Estimated by a model fitted to DFT

At the ML-r2SCAN level, W migration by the interstitial mechanism in SiC in P63mc (4H, charge +4) shows a long-range migration barrier of 2.3 eV.
At the ML-predicted HSE06 level, a single Lu atom replacing Hf adjacent to one Mo atom in place of a host Hf atom in monoclinic HfO2 in P21/c shows a binding energy for Lu_Hf(-1) + Mo_Hf(+2) → Lu_Hf–Mo_Hf(+1) of 0.55 eV.